# Machine-learning estimates for known or invented materials (not simulated directly)

When CuS₂(110)/cubic GeTe(111) is calculated with ML-r2SCAN+rVV10 (remark: this method failed a lab check), the work of separation is 0.66 J m⁻².
When amorphous Ca2La2O5 on monolayer MoSe2 is calculated with ML-r2SCAN with hybrid band edges (remark: a learned potential made the glass; this method failed a lab check), the ΔEc (insulator minus the semiconductor) is 3.16 eV.